According to ML-r2SCAN+rVV10, glassy B0.92Al0.08O1.19N0.21 (remark: a learned potential made the glass) has a density of 2.05 g/cm³.
At the ML-r2SCAN level, a single magnesium impurity atom in fcc Cu shows a heat of solution from its element of 0.07 eV.
At the ML-r2SCAN level, Pr2TlV3O11 in C2/c, monoclinic (remark: without LO-TO splitting) shows a top optical phonon of 947 cm-1.
At the ML-r2SCAN+rVV10 level, Re(0001) bonded to rock salt-type NaCl(110) (remark: this method failed a lab check) shows a work of separation of 0.60 J/m².
According to ML-r2SCAN+rVV10, quasi-harmonic to first order, La3In3Ge3Se4S8 in P21, monoclinic has a mean linear thermal expansion at 300 K by r2SCAN of 12.7 10⁻⁶/K.
According to ML-r2SCAN+rVV10, a Ba7Sn8O24(11-23) slab in R32, rhombohedral has a surface energy of 1.42 J/m2.
According to ML-r2SCAN+rVV10, K(110) bonded to V-terminated aluminium diboride-type VB2(0001) (remark: this method failed a lab check) has a work of separation of 1.17 J/m².
At the ML-r2SCAN level, a MgZrN2(100) slab in Pna21, orthorhombic shows an ionization energy of 3.90 eV.
According to ML-HSE06, CaHgPBr in R-3m, rhombohedral has an estimated band gap of 1.75 eV.
At the ML-HSE06 level, C16H13N3 in P-1, triclinic shows an estimated band gap of 3.16 eV.
According to ML-HSE06, SrGd2PdO5 in P4/mbm, tetragonal has an estimated band gap of 4.02 eV.
According to an ML model of the study of a defect (r2SCAN, against HSE06's band edges), H(i) in GaCr3HfSe8 in R3m, rhombohedral (remark: further charges may be stable) has a defect's formation energy in mid-gap, under the growth that favours it of 1.24 eV.